Neural-network predictions for materials that may not exist (not calculations)

With ML-r2SCAN+rVV10, we obtain for Sr2CaP2 (space group Ibam) a widest phononic band gap of 4 cm^-1.

With ML-r2SCAN meta-GGA, we obtain for TaTi3HgCO4 (space group I-4) a widest phononic band gap of 82 cm^-1.

Calculations on Dy2PbS5 (space group Pbam) with ML-r2SCAN meta-GGA yield a widest phononic band gap of 4 cm^-1.

Calculations on MgZnWO4F2 (space group Ima2) with ML-r2SCAN meta-GGA yield a widest phononic band gap of 83 cm^-1.

Calculations on K2GeO3 (space group C2) with ML-r2SCAN meta-GGA yield a widest phononic band gap of 152 cm^-1.

Calculations on ordered CdTe0.75S0.25 (space group Pmm2) with ML-r2SCAN+rVV10 yield a widest phononic band gap of 51 cm^-1.

With ML-r2SCAN meta-GGA, we obtain for Cs2Mg(CO3)2 (space group R-3m) a widest phononic band gap of 319 cm^-1.

Calculations on Sr8TaNb3Ru4O24 (space group R-3m) with ML-r2SCAN meta-GGA yield a widest phononic band gap of 66 cm^-1.

Calculations on NaScSi2O6 (space group C2/c) with ML-r2SCAN meta-GGA yield a widest phononic band gap of 120 cm^-1.

With ML-r2SCAN meta-GGA, we obtain for Sr3In2P4 (space group C2/c) a widest phononic band gap of 22 cm^-1.

Calculations on Tl2O2(CN2) (space group R3m) with ML-r2SCAN meta-GGA yield a widest phononic band gap of 726 cm^-1.

With ML-r2SCAN+rVV10, we obtain for PdP2S6 (space group C2) a widest phononic band gap of 85 cm^-1.